Surrogate-model predictions

Calculations on P63/mmc Be(0001) on P63/mmc Ti2AlN(0001) with ML-r²SCAN+rVV10 yield a work of separation of 4.61 J/m². Calculations on the Ge(100) (Fd$\bar{3}$m)/CoAl$_2$O$_4$(100) (Fd$\bar{3}$m) interface with ML-r²SCAN+rVV10 yield a work of separation of 1.66 J/m². With ML-r²SCAN+rVV10, we obtain for the TbHg(100) (Pm$\bar{3}$m)/Ra(110) (Im$\bar{3}$m) interface a work of separation of 1.26 J/m². With ML-r²SCAN+rVV10, we obtain for the Pt$_2$Si(101) (I4/mmm)/CuInS$_2$(101) (I$\bar{4}$2d) interface (remark: this method failed a lab check: work of separation) a work of separation of 1.38 J/m². With ML-r²SCAN+rVV10, we obtain for the Ni$_2$Si(101) (Pnma)/MgAu(110) (Pm$\bar{3}$m) interface a work of separation of 2.5 J/m². With ML-r²SCAN+rVV10, we obtain for I-42d ZnCN2(110) on P-3m1 CaMg2N2(10-11) a work of separation of 1 J/m². With ML-r²SCAN+rVV10, we obtain for the Al(100) (Fm$\bar{3}$m)/Pd$_3$B(001) (Pnma) interface a work of separation of 3.34 J/m². With ML-r²SCAN+rVV10, we obtain for the Ir(100) (Fm$\bar{3}$m)/BaWO$_4$(101) (I4$_1$/a) interface (remark: this method failed a lab check: work of separation) a work of separation of 0.73 J/m².